Neural-network predictions for known or invented materials (not first-principles results):

[ML-r2SCAN+D4] rhombohedral Bi2Sb2Te3 in R-3m, rhombohedral: shear modulus = 19.9 GPa